Estimated by a model fitted to DFT

* Co2MnAl(100)/Zr(0001) interface: ML-r²SCAN+rVV10 W_sep 4.5 J m-2
* P4/mcc NbTe4(111) on Fm-3m Rh(111): ML-r²SCAN+rVV10 W_sep 2.4 J m-2
* Au(110)/CuS(0001) interface: ML-r²SCAN+rVV10 W_sep 1.5 J m-2
* CuMnAs(001)/ScGe2(001) interface: ML-r²SCAN+rVV10 W_sep 2.7 J m-2
* ScPt3(110)/AgCd2GaS4(100) interface: ML-r²SCAN+rVV10 (remark: this method failed a lab check: work of separation) W_sep 2.1 J m-2
* YbIn(100)/InSb(110) interface: ML-r²SCAN+rVV10 (remark: this method failed a lab check: work of separation) W_sep 1.6 J m-2
* Ga2Te5(121)/SrHCl(001) interface: ML-r²SCAN+rVV10 W_sep 0.2 J m-2
* LaS(100)/NbAs(001) interface: ML-r²SCAN+rVV10 W_sep 2.2 J m-2